Machine-learning estimates, not calculations

cubic ScPt$_3$(111) deposited on α-BiNbO$_4$(010)
functional: ML-estimated r²SCAN+rVV10
remark: this method failed a lab check: work of separation
ideal work of separation (W$_{sep}$): 1.56 J m-2

F-43m CuI(110) on P63mc KSnAs(10-10)
functional: ML-estimated r²SCAN+rVV10
ideal work of separation (W$_{sep}$): 0.4 J m-2

orthorhombic Ta$_5$B$_6$(010) deposited on hexagonal Hf(10$\bar{1}$0)
functional: ML-estimated r²SCAN+rVV10
ideal work of separation (W$_{sep}$): 5.37 J m-2

tetragonal Ti$_4$O$_5$(001) deposited on cubic TiW(100) [bcc (100)]
functional: ML-estimated r²SCAN+rVV10
ideal work of separation (W$_{sep}$): 3.24 J m-2

B2 VTc(100) deposited on cubic InSb(100)
functional: ML-estimated r²SCAN+rVV10
remark: this method failed a lab check: work of separation
ideal work of separation (W$_{sep}$): 3 J m-2

Pm-3m FeCo(110) on P63/mmc Os(10-10)
functional: ML-estimated r²SCAN+rVV10
ideal work of separation (W$_{sep}$): 5 J m-2

orthorhombic LaYO$_3$(001) deposited on monoclinic TiS$_3$(001)
functional: ML-estimated r²SCAN+rVV10
ideal work of separation (W$_{sep}$): 0.61 J m-2

antifluorite K$_2$Te(111) deposited on rhombohedral ZrCl$_2$(0001)
functional: ML-estimated r²SCAN+rVV10
ideal work of separation (W$_{sep}$): 0.13 J m-2